These calculated values have been blurred a little, so none is exact

* α-quartz SiO2, nearest-neighbor pair of Zr substituting for Si and a S atom occupying an O site: approximate HSE06 (remark: S_O–Zr_Si(+3) may not be converged; S_O(+2) may not be converged; the host may rearrange around S_O(+2)) fixed-charge binding energy (q = +3) 2.32 eV
* c-Si, single F interstitial paired with an extra F atom between lattice sites at nearest-neighbour distance: approximate HSE06 energy gain upon F_i(+1) + F_i(+1) → F_i–F_i(+2) -0.01 eV
* polar orthorhombic HfO2, Y_Hf-V_O pair: approximate HSE06 binding energy for Y_Hf(-1) + v_O(+2) → Y_Hf–v_O(+1) 0.45 eV
* corundum (Al2O3), vacancy of Al next to a vacancy of O: approximate HSE06 (remark: v_Al can rearrange into a lower defect) binding energy of the complex formed via v_Al(-1) + v_O(+2) → v_Al–v_O(+1) 2.64 eV
* 4H-SiC, nearest-neighbour pair of substitutional Ti on the Si site and the Ge_Si substitutional defect: approximate HSE06 binding energy with pair and constituents neutral 0.76 eV
* monoclinic ZrO2, Ca on the Zr sublattice immediately neighbouring one F atom in place of a host O atom: approximate HSE06 (remark: the host may rearrange around Ca_Zr–F_O(+1); the host may rearrange around Ca_Zr(0)) binding energy (positive if they attract) (Ca_Zr(0) + F_O(+1) → Ca_Zr–F_O(+1)) 0.4 eV